Rough figures, taken from calculations and perturbed at random.

Question: For a Sn substitutional on Ga next to a Se substitutional on As in zincblende GaAs, what is the metastable donor ionization energy (1+/0) in approximate DFT-HSE06? Answer: about 0.87 eV.
For an O vacancy next to an O vacancy in orthorhombic HfO2 (Pca2_1), we find the approximate DFT-r2SCAN metastable (3+/2+) defect level above the top of the valence band to be about 3.08 eV.
Estimated valence band offset of Ge with respect to Si for the interface of germanium grown on (110) silicon (approximate DFT-r2SCAN): 0.90 eV.
Within approximate DFT-r2SCAN, the diffusion activation energy Q for Ni migration by the vacancy mechanism in Au (Fm-3m, fcc, on Au's site, paired with a vacancy of Au) (remark: 2 of the search's elastic bands or relaxations gave no result, which could hide a lower path) comes to 1.72 eV.
For zinc substituted for gallium at the interface of InAs grown on GaSb(001) (1.33×10¹⁴ cm⁻²), the dopant energy at the interface relative to that in bulk GaSb expected from approximate DFT-r2SCAN is -0.05 eV.
Checked the approximate DFT-r2SCAN solute–vacancy pair binding energy (negative = repulsive) for vacancy-assisted diffusion of substitutional Sn on Ti sites in hcp Ti and got about 0.18 eV.
Based on approximate DFT-r2SCAN, the dopant energy at the interface relative to that in bulk Si0.5Ge0.5 for C substituting for Ge or Si at the Si0.5Ge0.5/Si(111) heterointerface (1.95×10¹⁴ cm⁻²) (remark: the alloy is an ordered stand-in) is estimated at -0.1 eV.
The short answer is that the approximate r2SCAN+rVV10 with HSE06 band edges conduction band offset of Tm2O3 with respect to Cu3TaTe4 for Ia-3 Tm2O3(110) on P-43m Cu3TaTe4(110) (remark: 4f levels left out) is 2.09 eV.
The approximate r2SCAN (VASP, relaxed) bulk-to-site segregation energy for the Sn-doped a-Ti0.33(Si,Ge)0.67/Si0.5Ge0.5 contact stack (sample 3, dopant substituted for Ge at site 5 of the amorphous film, local environment of 3 Ti and 2 Si) is -0.42 eV.
Note on a Li substitutional on Ga next to an In substitutional on Ga in β-Ga2O3 (C2/m) (remark: the host may rearrange around In_Ga–Li_Ga(+2)): pair binding energy for In_Ga^× + Li_Ga^• + h⁺ -> (In_Ga–Li_Ga)^•• (positive = bound) with approximate DFT-HSE06 is 0.1 eV.
The approximate DFT-HSE06 prediction for the (2+/1+) defect level below the bottom of the conduction band of a Cu interstitial next to a Zn substitutional on Al in sapphire (Al2O3) (remark: Zn_Al–Cu_i(+2) can rearrange into a lower defect; Zn_Al–Cu_i can rearrange into a lower defect) is 6.53 eV.
Result for Cu2WS4/PbFI bilayer (remark: this method failed a lab check: barrier for holes), approximate r2SCAN+rVV10 with HSE06 band edges level, valence band offset of PbFI with respect to Cu2WS4: about -0.76 eV.
The approximate DFT-HSE06 number for the relative energy (Ge site in the 2nd Ge atomic layer vs. main interface site) of Si0.5Ge0.5 on Ge(001) with a substitutional Pb impurity (Ge or Si site) at the interface (1.55×10¹⁴ cm⁻²) (remark: the alloy is an ordered stand-in) is 0.11 eV.
In the approximate DFT-r2SCAN description of vacancy-assisted diffusion of substitutional Y on Sc sites in bixbyite Sc2O3 (triply negative), the maximum E_saddle among steps that move the dopant is about 2.38 eV.
Based on approximate DFT-HSE06, the pair binding energy for neutral pair from neutral constituents (positive = bound) for N on O's site next to N on O's site in InGaZnO4 (P2/m, an ordered alloy) is estimated at 0.07 eV.
